Crystal	Symmetry	System	Theory	Remark	Result
LiZnRuF6 (lithium zinc ruthenium fluoride)	P-31c, no. 163	-	ML-r2SCAN shifted to the HSE06 gap	-	direct-transition absorption onset at α = 1 × 10⁴ cm⁻¹ 3.12 eV
ordered CuInSe0.5S1.5	C2, no. 5	-	ML-r2SCAN+rVV10	-	ρ_calc 5.11 g/cm³
Sc2Al11Zn6 intermetallic	P-3m1, no. 164	-	ML-DFT-r2SCAN	-	ρ_calc 4.15 g/cm³
Al3Cu14Pd9Si6Sr3	I-4m2, no. 119	-	ML-DFT-r2SCAN	-	ε′(633 nm) -6.6
Al2BaHf4Se24V8	R-3m, no. 166	-	ML-DFT-r2SCAN	-	reflectivity for light of wavelength 650 nm 29.7 %
Ni3RhAs4 (nickel rhodium arsenide)	Pm, no. 6	-	ML-DFT-r2SCAN	-	Drude plasma energy (maximum over directions) 4.31 eV
AlNbO4(110) with an AlInAs2(001) [zincblende (100)] overlayer	-	-	ML-r2SCAN+rVV10 with HSE06 band edges	-	conduction band offset (AlInAs2 relative to AlNbO4) 0.00 eV
Hf3Zr9Se25S7	Pmn21	at 300 K	ML-r2SCAN+rVV10	-	median vg of heat-carrying phonons 1.97 km s⁻¹
O12P4W	C2/m, no. 12	-	ML-r2SCAN+U	-	inverse volume compressibility 34 GPa
NpPd2Ge2 (neptunium palladium germanide)	R3m, no. 160	(11-20)-oriented surface	ML-DFT-r2SCAN	-	azimuthally averaged tensile surface stress 1.23 N/m
ScAg5Zn2 intermetallic	Amm2, no. 38	-	ML-DFT-r2SCAN	-	reflectance at the dip minimum 52.8 %
amorphous Zn oxynitride with 23% N	-	-	ML-r2SCAN with HSE06's shift	a learned potential made the glass; this method failed a lab check	index of refraction (n) for 633 nm light 2.259
Au5Sn2Si2 (gold tin silicide)	P-1, no. 2	-	ML-DFT-r2SCAN	-	ε′(633 nm) -11.0
BaPbBr4 (barium lead bromide)	P4/mmm, no. 123	-	ML-DFT-r2SCAN	-	r2SCAN band gap before spin-orbit correction 3.27 eV
GdLi2MoO8P	Ibca, no. 73	-	ML-r2SCAN shifted to the HSE06 gap	-	static index of refraction (electronic only) 1.81
Sc2Sn intermetallic	P63/mmc, no. 194	-	ML-DFT-r2SCAN	-	ε″ (interband, 1 eV) 21.2
RhCuMo2 intermetallic	Fm-3m, no. 225	-	ML-DFT-r2SCAN	-	ħω of the lowest plasmon 11.4 eV
melt-quenched amorphous nickel-germanium-phosphorus (32 at.% Ni, 24 at.% Ge and 44 at.% P)	-	-	ML-DFT-r2SCAN	a learned potential made the glass	average number of nearest neighbors per atom 6.4
AuInSiO5	Cmcm	-	ML-DFT-r2SCAN	-	ρ_calc 6.66 g/cm³
La2Hg7Al3 intermetallic	P2/m, no. 10	-	ML-DFT-r2SCAN	-	solar absorptance of an opaque sample 36.2 %
Na2YNpSe4 (sodium yttrium neptunium selenide)	P2/m, no. 10	-	ML-r2SCAN+rVV10	-	energy separation to the next conduction band of the same spin 0.11 eV
HgTa3S6	Immm	-	ML-DFT-r2SCAN	-	DOS(EF) (with SOC) 0.389 per eV per atom
SrLa2O4	Pnma	-	ML-r2SCAN shifted to the HSE06 gap	-	α_dir(589 nm) 0.0 per μm
AsSn4Te3	P4/mmm, no. 123	-	ML-r2SCAN+rVV10	-	visible light transmittance of a 10 nm film 10.7 %
K3SrPu2O9	Cm	-	ML-DFT-r2SCAN	-	splitting between the top valence band and the next same-spin band 0.610 eV
Ba2TlTaO6 (barium thallium tantalum oxide)	P63/mmc, no. 194	-	ML-r2SCAN+U	-	transverse wave speed cT 2.44 km s⁻¹
RhCu2Be3 intermetallic	P4/mmm, no. 123	-	ML-DFT-r2SCAN	-	Debye temperature 568 K
amorphous In37Hf33Na23Al7 oxide	-	-	ML-r2SCAN+rVV10	a learned potential made the glass	average distance between bonded atoms 2.160 Å
Al10Fe6Co5Rh intermetallic	P-1, no. 2	-	ML-DFT-r2SCAN	-	ħω of the lowest plasmon 19.4 eV
K2RbAlSb2 (potassium rubidium aluminum antimonide)	Ibam, no. 72	-	ML-r2SCAN + SOC	-	conduction-band spin-splitting coefficient α 0.0000 eV Å
MgBi3Ag12 intermetallic	P4/mmm, no. 123	-	ML-DFT-r2SCAN	-	density of electronic states at εF 0.308 per eV per atom
trigonal SiO2(10-10) with a MgCl2(0001) overlayer	-	-	ML-r2SCAN+rVV10 with HSE06 band edges	-	conduction band offset (MgCl2 relative to SiO2) 0.18 eV